Machine-learning estimates, not calculations

When an orthorhombic Pd₃Te₂ (110)/MAX-phase Ti₂GaN (0001) stack is calculated with ML-estimated r²SCAN+rVV10, the ideal work of separation is 4.1 J m-2.
When Al-ended Ti₃AlC₂ (0001) (312 MAX type) covered by Sc (0001) is calculated with ML-estimated r²SCAN+rVV10 (remark: this method has passed no lab check, and failed one on pairs that react), the ideal work of separation is 3.05 J m-2.
We ran ML-estimated r²SCAN+rVV10 on an orthorhombic Sr₂Nb₂O₇ (010)/perovskite GdScO₃ (100) stack and found that its ideal work of separation is 1.31 J m-2.
When a bcc V (100)/orthorhombic perovskite NaMgF₃ (001) stack is calculated with ML-estimated r²SCAN+rVV10 (remark: this method failed a lab check: work of separation), the ideal work of separation is 1.04 J m-2.
We ran ML-estimated r²SCAN+rVV10 on YF₃ (010) (β-YF3 type) covered by K (110) (remark: this method failed a lab check: a work of adhesion's change between two substrates) and found that its ideal work of separation is 0.4 J m-2.
We ran ML-estimated r²SCAN+rVV10 on Pm-3m MgPd(110) on P63/mmc WS2(0001) (remark: this method failed a lab check: work of separation) and found that its ideal work of separation is 0.77 J m-2.
We ran ML-estimated r²SCAN+rVV10 on RuSi (110) (caesium chloride type) covered by Pt (001) (remark: this method has passed no lab check, and failed one on pairs that react) and found that its ideal work of separation is 4.2 J m-2.
We ran ML-estimated r²SCAN+rVV10 on a cubic ScB₁₂ (111)/tetragonal CoGa₃ (111) stack and found that its ideal work of separation is 2.98 J m-2.